These calculated values have been blurred a little, so none is exact

- 3C-CSi (F$\bar{4}$3m), Al-H pair ($\mathrm{Al_{Si}}$–$\mathrm{H_{i}}$): approximate DFT-HSE06 binding energy (positive if they attract) (Al_Si(-1) + H_i(+1) → Al_Si–H_i(0)) 0.76 eV
- monoclinic O$_{2}$Zr, N-Ti pair (NO–TiZr): approximate DFT-HSE06 transition level above valence band (+3/+2) 2.3 eV
- monoclinic HfO2 (P21/c), Lu on Hf's site next to Ti on Hf's site: approximate DFT-HSE06 binding energy (positive if they attract) (Lu_Hf(0) + Ti_Hf(0) → Lu_Hf–Ti_Hf(0)) 0.41 eV
- Si, Te-F pair ($\mathrm{Te_{Si}}$–$\mathrm{F_{i}}$): approximate DFT-HSE06 binding energy (positive if they attract) (Te_Si(+1) + F_i(-1) → Te_Si–F_i(0)) 1.22 eV
- GaN, Ca-Ga pair ($\mathrm{Ca_{Ga}}$–$\mathrm{Ga_{i}}$): approximate DFT-HSE06 binding energy (positive if they attract) (Fermi level at the valence band's top) 2.36 eV